Q: What does an ML model of the study of a defect (r2SCAN, against HSE06's band edges) give for Pd replacing Sn in rhombohedral MgO3Sn (R-3) (remark: further charges may be stable)?
A: The ΔEf of the defect at midgap under optimal growth conditions for its formation is 0.6 eV.

Task: estimate the ML-r2SCAN with HSE06 band edges result for W on Ta's site in GdTa7O19 (P-6c2) (in the growth that favours it most) (remark: further charges may be stable).
Answer: formation energy with the Fermi level at midgap -0.3 eV

Q: What does ML-r2SCAN with HSE06 band edges give for the H interstitial in orthorhombic O4ScTa (Pnc2) (in the growth that favours it most) (remark: further charges may be stable)?
A: The formation energy with the Fermi level at midgap is 0.2 eV.

Q: What does ML-r2SCAN with HSE06 band edges give for Zr on La's site in SrLaInO4 (Pca21) (in the growth that favours it most) (remark: further charges may be stable)?
A: The formation energy with the Fermi level at midgap is 0.8 eV.

Task: estimate the ML-r2SCAN+rVV10 with HSE06 band edges result for P replacing Se in tetragonal BiIn2Se4 (P4/nnc) (in the growth that favours it most) (remark: further charges may be stable).
Answer: formation energy with the Fermi level at midgap 0.7 eV

Q: What does ML-r2SCAN with HSE06 band edges give for F on Te's site in La3CdAlTe7 (P63) (in the growth that favours it most) (remark: further charges may be stable)?
A: The formation energy with the Fermi level at midgap is 1.4 eV.

Q: What does ML-r2SCAN with HSE06 band edges give for F replacing O in rhombohedral Ba2O6SrW (R-3) (in the growth that favours it most) (remark: further charges may be stable)?
A: The formation energy with the Fermi level at midgap is -0.8 eV.

Q: What does ML-r2SCAN+rVV10 with HSE06 band edges give for Mg replacing Bi in orthorhombic Bi2Te3 (Pnma) (in the growth that favours it most) (remark: further charges may be stable)?
A: The formation energy with the Fermi level at midgap is 0.6 eV.

Task: estimate the ML-r2SCAN with HSE06 band edges result for vanadium replacing Be in tetragonal Be5Se2Te3 (I-4m2) (in the growth that favours it most) (remark: further charges may be stable).
Answer: formation energy with the Fermi level at midgap 1.3 eV

Q: What does an ML model of the study of a defect (r2SCAN+rVV10, against HSE06's band edges) give for interstitial Ni in Bi2GeS4 (R-3m) (remark: further charges may be stable)?
A: The ΔEf of the defect at midgap under optimal growth conditions for its formation is 0.3 eV.

Task: estimate the ML-r2SCAN+rVV10 with HSE06 band edges result for antisite Au on the Rb sublattice in tetragonal AuRbSe2 (P4/mbm) (in the growth that favours it most) (remark: further charges may be stable).
Answer: formation energy with the Fermi level at midgap 1.1 eV

Task: estimate the ML-r2SCAN+rVV10 with HSE06 band edges result for Bi on Se's site in YBiSe3 (P21/m) (in the growth that favours it most) (remark: further charges may be stable).
Answer: formation energy with the Fermi level at midgap 0.9 eV

Q: What does ML-r2SCAN+rVV10 with HSE06 band edges give for F replacing Se in triclinic Nb2Se9 (P-1) (in the growth that favours it most) (remark: further charges may be stable)?
A: The formation energy with the Fermi level at midgap is 0.7 eV.

Task: estimate the ML model of the study of a defect (r2SCAN, against HSE06's band edges) result for the H interstitial in cubic GeHf3O8 (P-43m) (remark: further charges may be stable).
Answer: ΔEf of the defect at midgap under optimal growth conditions for its formation 1.4 eV

Q: What does ML-r2SCAN with HSE06 band edges give for P replacing S in orthorhombic HgS2Zn (Pmn2_1) (in the growth that favours it most) (remark: further charges may be stable)?
A: The formation energy with the Fermi level at midgap is 1.2 eV.

Task: estimate the ML-r2SCAN+rVV10 with HSE06 band edges result for C replacing S in orthorhombic AsAuS (Pca2_1) (in the growth that favours it most) (remark: further charges may be stable).
Answer: formation energy with the Fermi level at midgap 3.6 eV

Task: estimate the ML-r2SCAN with HSE06 band edges result for C replacing O in monoclinic K6O7Si2 (P2_1/c) (in the growth that favours it most) (remark: further charges may be stable).
Answer: formation energy with the Fermi level at midgap 3.2 eV

Q: What does ML-r2SCAN+rVV10 with HSE06 band edges give for Sn replacing As in hexagonal AsCa (P-62m) (in the growth that favours it most) (remark: further charges may be stable)?
A: The formation energy with the Fermi level at midgap is 1.7 eV.

Task: estimate the ML-r2SCAN+rVV10 with HSE06 band edges result for Ga on Ge's site in Cr2ZrGeS6 (Fdd2) (in the growth that favours it most) (remark: further charges may be stable).
Answer: formation energy with the Fermi level at midgap 0.7 eV

Task: estimate the ML-r2SCAN with HSE06 band edges result for Sb replacing Sn in kesterite BeCu2Se4Sn (in the growth that favours it most) (remark: further charges may be stable).
Answer: formation energy with the Fermi level at midgap 0.8 eV

Q: What does an ML model of the study of a defect (r2SCAN, against HSE06's band edges) give for Li replacing Be in tetragonal BeGeN2 (P-42c) (remark: further charges may be stable)?
A: The ΔEf of the defect at midgap under optimal growth conditions for its formation is 1.0 eV.

Task: estimate the ML-r2SCAN+rVV10 with HSE06 band edges result for Cs replacing Sr in rhombohedral LaSSbSr (R3m) (in the growth that favours it most) (remark: further charges may be stable).
Answer: formation energy with the Fermi level at midgap 1.2 eV

Q: What does ML-r2SCAN+rVV10 with HSE06 band edges give for a missing S atom in orthorhombic H3InKS3 (Fmm2) (in the growth that favours it most) (remark: further charges may be stable)?
A: The formation energy with the Fermi level at midgap is 1.0 eV.

Q: What does ML-r2SCAN with HSE06 band edges give for a missing O atom in orthorhombic HfLaO6Sb (Pna2_1) (in the growth that favours it most) (remark: further charges may be stable)?
A: The formation energy with the Fermi level at midgap is 1.6 eV.